formula & space group & theory & permittivity at 633 nm (ε1) \\
\hline
Sn4PTe2Se & P2/m & ML-r²SCAN+rVV10 & -10.6 \\
BaZrP2 & R-3m & ML-DFT-r2SCAN & 3.8 \\
Y-Pd-Ba-Al compound Y$_{4}$Pd$_{2}$BaAl & R$\bar{3}$m, no. 166 & ML-DFT-r2SCAN & -2.6 \\
Ti4Mo3Ga9 & P4/mmm & ML-DFT-r2SCAN & 0.4 \\
Ta$_{2}$Mn$_{3}$AsO$_{6}$ & I$\bar{4}$m2, no. 119 & ML-DFT-r2SCAN & 6.1 \\
La-Cu-In compound LaCu$_{2}$In & P6$_{3}$/mmc, no. 194 & ML-DFT-r2SCAN & -3.0 \\
La2MgRhSn4 & Amm2 & ML-DFT-r2SCAN & 1.4 \\
calcium aluminum palladium germanide (CaAl$_{2}$Pd$_{4}$Ge$_{4}$) & Immm, no. 71 & ML-DFT-r2SCAN & 0.8 \\
La-Os compound LaOs$_{2}$ & P6$_{3}$/mmc, no. 194 & ML-DFT-r2SCAN & -4.4 \\
Pt-Sc-Co compound PtSc$_{5}$Co$_{4}$ & P4/mmm, no. 123 & ML-DFT-r2SCAN & 5.2 \\
Y-Au-Ga compound YAu$_{6}$Ga$_{2}$ & P4/mmm, no. 123 & ML-DFT-r2SCAN & -11.3 \\
Nb-Ni-Ag compound NbNiAg & P4/nmm, no. 129 & ML-DFT-r2SCAN & -3.3 \\
Sr-La-Pd compound SrLa$_{2}$Pd & Cmcm, no. 63 & ML-DFT-r2SCAN & -7.2 \\
Hf2Sn & C2/m & ML-DFT-r2SCAN & 5.5 \\
Ba-Rh-Ir-In compound Ba$_{8}$RhIr$_{2}$In & P2/m, no. 10 & ML-DFT-r2SCAN & 1.3 \\
NiBiAs & P21/c & ML-DFT-r2SCAN & -0.6 \\
Li6GaAg2Sb2 & F-43m & ML-DFT-r2SCAN & 5.4 \\
La3Pt4Si2 & C2/m & ML-DFT-r2SCAN & -4.7 \\
Mg$_{6}$Ga$_{2}$Sb$_{3}$Rh & I4/mmm, no. 139 & ML-DFT-r2SCAN & 7.1 \\
Ti$_{2}$Cr$_{42}$Si$_{7}$O$_{15}$ & Pnnm, no. 58 & ML-DFT-r2SCAN & 6.4 \\
LaPdAgGa2 & P-6m2 & ML-DFT-r2SCAN & -7.4 \\
DyMnSi & Pnma & ML-DFT-r2SCAN & 4.3 \\
thorium palladium germanide (ThPdGe) & P31m, no. 157 & ML-DFT-r2SCAN & 8.3 \\
Rh2InSn3 & Fmm2 & ML-DFT-r2SCAN & 2.6 \\